These calculated values have been blurred a little, so none is exact

formula	case	theory	(2−/3−) CTL below the CBM [eV]
ferroelectric orthorhombic hafnia	Sr on the Hf site neighboring Ti on the Hf site	approximate HSE06	1.83